Surrogate-model predictions for possibly hypothetical materials.

At the ML-r2SCAN+rVV10 level, amorphous Al0.54Si0.3Y0.16OxNy (N/(N+O) = 0.62) (remark: a learned potential made the glass) shows a formation energy E_f of -2.0 eV per atom.